Approximate values: calculated results with some random noise added.

The entry for diffusion of the Al_Ni-Va_Ni complex in orthorhombic nickel monosilicide (No. 62) records the approximate r2SCAN meta-GGA max. E_TS over solute jumps as 1.49 eV.
We report the approximate HSE06 hybrid DFT max. E_TS over solute jumps for Cu migration by the vacancy mechanism in ZnS (F-43m, zinc-blende, on Zn's site, paired with a vacancy of Zn, charge -3) (remark: The guest and the vacancy have formal charges of one sign, so they may repel, and be kept together only by the definition) as about 0.98 eV.
Method: approximate r2SCAN meta-GGA; property: max. E_TS over solute jumps; structure: Pd migration by the vacancy mechanism in TaN (P-6m2, WC-type, on Ta's site, paired with a vacancy of Ta); value: 1.67 eV.
System: vacancy-mediated vanadium diffusion on the Ti sublattice in titanium(III) nitride; functional: approximate r2SCAN meta-GGA; max. E_TS over solute jumps: about 3.1 eV.
The max. E_TS over solute jumps obtained with approximate r2SCAN meta-GGA for Si migration by the vacancy mechanism in GeO2 (P42/mnm, rutile, on Ge's site, paired with a vacancy of Ge, charge -4) is 1.9 eV.
When diffusion of the Al_Hf-Va_Hf complex in polar orthorhombic hafnium(IV) oxide (No. 29, 5- charge state) (remark: The guest and the vacancy have formal charges of one sign, so they may repel, and be kept together only by the definition) is treated with approximate r2SCAN meta-GGA, the max. E_TS over solute jumps is 1.23 eV.
The max. E_TS over solute jumps that approximate r2SCAN meta-GGA assigns to Co migration by the vacancy mechanism in TiC (Fm-3m, rock-salt, on Ti's site, paired with a vacancy of Ti) (remark: The search reached its limit of time before it had tried every likely hop, so a lower path is likelier than usual; The C atoms round a vacancy of Ti can bond to each other in many ways, of which a search meets only some) is about 6.69 eV.
